Surrogate-model predictions

3C-SiC (F-43m, #216), Sb-on-Si substitution paired with a Pd-on-C substitution | ML-HSE06 | complex binding energy for neutral defects (> 0 is attractive): 1.51 eV
monoclinic HfO2 (P21/c, #14), F in an interstitial position paired with a Mn-on-Hf substitution | surrogate HSE06 (remark: shallow levels aren't counted) | ε(-2/-3) − E_v: 3.23 eV